Neural-network predictions for materials that may not exist.

1. CsMoO2F3 (space group Imma): ML-r2SCAN and HSE06 ionic permittivity 3.8
2. Ba2ZnSn2O7 (space group P-42_1m): ML-r2SCAN ionic permittivity 7
3. Ba6SeS5 (space group C2/m): ML-r2SCAN and r2SCAN+rVV10 ionic permittivity 8
4. ZnTlPS (space group R3m): ML-r2SCAN ionic permittivity 5